CaCu2SnSe4 (I-42m, #121), T = 300 K; ML-DFT (r2SCAN); isotopically pure lattice thermal conductivity: 1.23 W/(m K)
Al2CS (P-4m2), B on Al's site; ML-r2SCAN with HSE06 band edges (remark: further charges may be stable); transition level above valence band (0/-1): 1.73 eV
InAlAs (43.75% In)/In0.25Al0.5625Ga0.1875As0.4375Sb0.5625, (001) orientation, at the in-plane lattice constant of InP; ML-HSE06 + SOC (remark: this method failed a lab check); hole barrier from the first layer into the second: -0.63 eV
crystalline TaAlN2 deposited on a-ZrO2; ML-DFT (r2SCAN) (remark: a learned potential made the glass); unrelaxed work of separation: 2.73 J/m²
Cs3PTe3 (P21/c, #14), (111) surface plane; ML-r2SCAN+rVV10; surface energy: 0.25 J/m²
a-GeSiS (atomic ratio Ge:Si:S = 9:43:48); ML-r2SCAN+D3 (remark: a learned potential made the glass); formation energy: -0.36 eV/atom
Ca4Ni3MgSi8O24 (P2, #3); ML-r2SCAN+U; hole mass: 13.1 m_e
Sb in W at 900 K; ML-DFT (r2SCAN); free energy of segregation to grain boundaries: -1.80 eV
Ca4TeSe3 (P-43m, #215), calcium vacancy hopping, ion charge: 2, path: the easiest; ML-r2SCAN+rVV10 on a learned potential's paths; migration barrier: 0.57 eV
TaCuGe2 (P4/nmm, #129); ML-DFT (r2SCAN); energy of formation: -0.16 eV per atom
Cu2BeSiS4 (I-42m, #121); ML-HSE06 with spin-orbit coupling where it matters, over all directions; mean electron mass: 0.54 electron masses
MgSc4Ge3S10 (P222); ML-DFT (r2SCAN); energy of formation: -1.47 eV per atom
KNa3Cd4F12 (Im-3, #204); ML-DFT (r2SCAN); electronic permittivity: 2.24
Hf(0001) (P63/mmc)/RbHoS2(10-14) (R-3m) contact; ML-r2SCAN+rVV10 with HSE06 band edges (remark: this method failed a lab check; 4f levels left out); electron barrier: 0.30 eV
MnCdO3 (R-3, #148), (0001) surface plane; ML-DFT (r2SCAN); adsorption energy of F by r2SCAN: 1.34 eV
GaAs0.5625Sb0.4375/In0.625Ga0.375As0.5P0.5 on GaSb(001); ML-HSE06 + SOC (remark: this method failed a lab check); hole barrier from the first layer into the second: 0.41 eV